Machine-learning estimates, not calculations

Compound	Functional	Remark	Work of separation [J/m²]
Fd-3m LaRu2(110) on P63/mmc AuSn(0001)	ML-predicted r2SCAN+rVV10	-	3.01
P-4m2 Ga2AsP(100) [zincblende (110)] on P21/c Sr2B2O5(001)	ML-predicted r2SCAN+rVV10	-	1.19
I4/mcm Ta5Ge3(110) on Pm-3n Nb3Pt(110)	ML-predicted r2SCAN+rVV10	-	5.15
NiAl(110)/MoN-ended MoN(11−20)	ML-predicted r2SCAN+rVV10	this method has passed no lab check, and failed one on pairs that react	2.8
Pm-3m VIr3(111)/Im-3m W(100) junction	ML-predicted r2SCAN+rVV10	-	5.77
Ir(001)/Si-ended La2SiO5(010)	ML-predicted r2SCAN+rVV10	this method failed a lab check: a work of adhesion's change between two substrates	1.13
Sr(111)/Sr-ended SrMoO3(001)	ML-predicted r2SCAN+rVV10	this method has passed no lab check, and failed one on pairs that react	0.92
Pm-3m TbMg(100)/I4/mmm Ba4Sb2O(001) junction	ML-predicted r2SCAN+rVV10	this method failed a lab check: work of separation	1.14
P63/mmc Ti(10-11)/P42/mnm MgF2(101) junction	ML-predicted r2SCAN+rVV10	this method failed a lab check: work of separation	1.2
P-6m2 NbN(10-12)/Pnma PdGe(011) junction	ML-predicted r2SCAN+rVV10	-	3.46
Fm-3m Pb(100)/Pbcn W2C(111) junction	ML-predicted r2SCAN+rVV10	-	2.32
Pm-3m SmRh(110)/Fm-3m Ag(100) junction	ML-predicted r2SCAN+rVV10	-	2.29
Fm-3m Pt(100)/Pm-3m ScRh3(100) junction	ML-predicted r2SCAN+rVV10	-	5.63
Fd-3m Bi2Ru2O7(111)/R-3m Bi2Te2Se(0001) junction	ML-predicted r2SCAN+rVV10	this method failed a lab check: work of separation	0.54
Pnma HfSi(110)/Pmmn CuTe(001) junction	ML-predicted r2SCAN+rVV10	-	0.89
P63/mmc SrCuAs(0001)/P63/mmc MoTe2(0001) junction	ML-predicted r2SCAN+rVV10	-	0.7
P63/mmc Ti2AlC(0001)/I4/mmm HfH2(112) junction	ML-predicted r2SCAN+rVV10	-	2.89
I4/mcm TiSb2(110)/Fm-3m TiC(100) junction	ML-predicted r2SCAN+rVV10	-	1.61
P4/mbm Mo3B2(110)/P6/mmm ScB2(0001) junction	ML-predicted r2SCAN+rVV10	-	6.35
Pd(111) on WB(112) (α-MoB structure)	ML-predicted r2SCAN+rVV10	this method has passed no lab check, and failed one on pairs that react	4.15
P63mc CuI(10-10)/P63/mmc WS2(0001) junction	ML-predicted r2SCAN+rVV10	-	0.21
P21/m Pt6Si5(001)/I41/amd ScVO4(100) junction	ML-predicted r2SCAN+rVV10	this method failed a lab check: work of separation	1.07
I4/mmm VNi3(101)/Fm-3m Au(110) junction	ML-predicted r2SCAN+rVV10	-	4.24
P63/mmc Hf(10-11)/Im-3m Li(111) junction	ML-predicted r2SCAN+rVV10	-	1.8
Fm-3m NiSi2(110) on Fm-3m AgCl(100)	ML-predicted r2SCAN+rVV10	this method failed a lab check: work of separation	0.86
Fm-3m Cu(100)/Pnma TiSi(110) junction	ML-predicted r2SCAN+rVV10	-	2.99
Fd-3m Si(111)/Pbam Ca2SnO4(010) junction	ML-predicted r2SCAN+rVV10	-	2.58
R-3c LaCuO3(01-12)/Fm-3m LiF(100) junction	ML-predicted r2SCAN+rVV10	this method failed a lab check: work of separation	0.9
P4/nmm HfSiS(001)/Cmcm CsCuO(010) junction	ML-predicted r2SCAN+rVV10	this method failed a lab check: work of separation	0.32
P63/mmc Ho(10-10) on Pm-3m AuZn(100)	ML-predicted r2SCAN+rVV10	-	3.3
Pm-3m RbCaF3(100)/C2/c LuNbO4(110) junction	ML-predicted r2SCAN+rVV10	-	1.22
Im-3m Mo(111)/P63/mmc K3Sb(0001) junction	ML-predicted r2SCAN+rVV10	this method failed a lab check: work of separation	1